Values estimated by a neural network:

With ML-r2SCAN+U, we obtain for FeMn4O12 (P-1, no. 2) a VB1–VB2 splitting in the spin channel of the VBM of 0.094 eV.
With ML-DFT-r2SCAN, we obtain for Sc2MgSSb (P4/mmm, no. 123) a lateral contraction ratio ν of 0.279.
With ML-DFT-HSE06, we obtain for N on As's site in CaAs (P-62m) (remark: further charges may be stable) a (0/1+) level's depth below the conduction band minimum of 0.31 eV.
With ML-DFT-r2SCAN, we obtain for hafnium selenite (Cmme, no. 67) an elastic tensor component C13 of 31 GPa.